At the ML-r2SCAN with hybrid band edges level, a-La₀.₅Sr₀.₅O₀.₇₆N₀.₃₃ in contact with Si₃Ge (remark: a learned potential made the glass; this method failed a lab check) shows an electron barrier of 0.57 eV.

According to ML-r2SCAN with hybrid band edges, amorphous Y0.7Si0.3O1N0.43 on GaN (remark: a learned potential made the glass; this method failed a lab check) has an electron barrier of 1.63 eV.

According to ML-r2SCAN with hybrid band edges, amorphous Hf0.9Ca0.1O1.9 on GaN (remark: a learned potential made the glass; this method failed a lab check) has an electron barrier of 1.93 eV.

According to ML-r2SCAN with hybrid band edges, a-Ga₀.₅Ta₀.₅O₁.₄₅N₀.₃₆ in contact with monolayer MoS₂ (remark: a learned potential made the glass; this method failed a lab check) has an electron barrier of 1.15 eV.

According to ML-r2SCAN with hybrid band edges, a-B₂Si₂O₇ in contact with monolayer MoSe₂ (remark: a learned potential made the glass; this method failed a lab check) has an electron barrier of 3.07 eV.

At the ML-r2SCAN with hybrid band edges level, a-Dy₀.₉Nd₀.₁O₁.₅ in contact with monolayer MoTe₂ (remark: a learned potential made the glass; this method failed a lab check; 4f levels left out) shows an electron barrier of 2.71 eV.

According to ML-r2SCAN with hybrid band edges, a-YO₁.₂₉N₀.₁₄ in contact with InAlAs₂ (remark: a learned potential made the glass; this method failed a lab check) has an electron barrier of 1.49 eV.

According to ML-r2SCAN with hybrid band edges, a-Al₀.₅Ti₀.₅O₁.₅N₀.₁₇ in contact with InGaAs₂ (remark: a learned potential made the glass; this method failed a lab check) has an electron barrier of 1.76 eV.

According to ML-r2SCAN with hybrid band edges, a-Y₀.₆Ga₀.₄O₁.₅ in contact with Ga₂AsP (remark: a learned potential made the glass; this method failed a lab check) has an electron barrier of 0.84 eV.

According to ML-r2SCAN with hybrid band edges, a-Si₀.₇Ta₀.₃O₂.₁₅ in contact with Ge₇Sn (remark: a learned potential made the glass; this method failed a lab check) has an electron barrier of 3.03 eV.

At the ML-r2SCAN with hybrid band edges level, amorphous B2Si2O7 on monolayer WSe2 (remark: a learned potential made the glass; this method failed a lab check) shows an electron barrier of 2.74 eV.

According to ML-r2SCAN with hybrid band edges, a-Al₀.₅Ho₀.₅O₀.₃₃N₀.₇₈ in contact with 4H-SiC (remark: a learned potential made the glass; this method failed a lab check; 4f levels left out) has an electron barrier of -0.09 eV.

At the ML-r2SCAN with hybrid band edges level, a-HfZnO₃ in contact with 4H-SiC (remark: a learned potential made the glass; this method failed a lab check) shows an electron barrier of -0.15 eV.

According to ML-r2SCAN with hybrid band edges, a-In₀.₉Sc₀.₁O₁.₀₉N₀.₂₇ in contact with 4H-SiC (remark: a learned potential made the glass; this method failed a lab check) has an electron barrier of -1.85 eV.

According to ML-r2SCAN with hybrid band edges, a-Nb₀.₉Dy₀.₁Te₁.₇₅N₀.₄₄ in contact with 4H-SiC (remark: a learned potential made the glass; this method failed a lab check; 4f levels left out) has an electron barrier of 0.27 eV.

At the ML-r2SCAN with hybrid band edges level, amorphous Mg0.9Hf0.1O1.1 on Ge (remark: a learned potential made the glass; this method failed a lab check) shows an electron barrier of 2.41 eV.

At the ML-r2SCAN with hybrid band edges level, a-Be₀.₈Y₀.₂O₁.₁ in contact with GaN (remark: a learned potential made the glass; this method failed a lab check) shows an electron barrier of 2.40 eV.

At the ML-r2SCAN with hybrid band edges level, a-Hf₀.₇Y₀.₃O₁.₈₅ in contact with 4H-SiC (remark: a learned potential made the glass; this method failed a lab check) shows an electron barrier of 0.68 eV.

According to ML-r2SCAN with hybrid band edges, a-Al₀.₅Be₀.₅O₁.₀₇N₀.₁₂ in contact with SiGe₃ (remark: a learned potential made the glass; this method failed a lab check) has an electron barrier of 2.79 eV.

At the ML-r2SCAN with hybrid band edges level, a-Ta₀.₈Si₀.₂O₂.₀₆N₀.₂₃ in contact with GaN (remark: a learned potential made the glass; this method failed a lab check) shows an electron barrier of 1.23 eV.

At the ML-r2SCAN with hybrid band edges level, a-Al₀.₆Pa₀.₄O₁.₉ in contact with GaN (remark: a learned potential made the glass; this method failed a lab check) shows an electron barrier of 1.80 eV.

According to ML-r2SCAN with hybrid band edges, amorphous Y0.9Be0.1O1.45 on monolayer MoSe2 (remark: a learned potential made the glass; this method failed a lab check) has an electron barrier of 3.10 eV.

According to ML-r2SCAN with hybrid band edges, a-Y₀.₆Lu₀.₄O₁.₅ in contact with monolayer WSe₂ (remark: a learned potential made the glass; this method failed a lab check) has an electron barrier of 2.68 eV.

At the ML-r2SCAN with hybrid band edges level, amorphous Ti0.6Si0.4O2 on SiGe (remark: a learned potential made the glass; this method failed a lab check) shows an electron barrier of 1.11 eV.

According to ML-r2SCAN with hybrid band edges, a-Ga₀.₆Lu₀.₄O₁.₅ in contact with GaN (remark: a learned potential made the glass; this method failed a lab check) has an electron barrier of 0.78 eV.

At the ML-r2SCAN with hybrid band edges level, amorphous HfO2 on monolayer WS2 (remark: a learned potential made the glass; this method failed a lab check) shows an electron barrier of 1.92 eV.

At the ML-r2SCAN with hybrid band edges level, a-B₀.₆Si₀.₄O₁.₀₃N₀.₄₄ in contact with GaAs (remark: a learned potential made the glass; this method failed a lab check) shows an electron barrier of 3.83 eV.

At the ML-r2SCAN with hybrid band edges level, a-Sc₀.₇La₀.₃O₁.₅ in contact with GaAs (remark: a learned potential made the glass; this method failed a lab check) shows an electron barrier of 2.01 eV.

According to ML-r2SCAN with hybrid band edges, a-Ge₀.₇Si₀.₃O₂ in contact with GaAs (remark: a learned potential made the glass; this method failed a lab check) has an electron barrier of 1.60 eV.

At the ML-r2SCAN with hybrid band edges level, a-Si₂Tm₂O₇ in contact with GaN (remark: a learned potential made the glass; this method failed a lab check; 4f levels left out) shows an electron barrier of 2.83 eV.

According to ML-r2SCAN with hybrid band edges, amorphous Nb0.7Zr0.3O2.35 on 4H-SiC (remark: a learned potential made the glass; this method failed a lab check) has an electron barrier of -0.15 eV.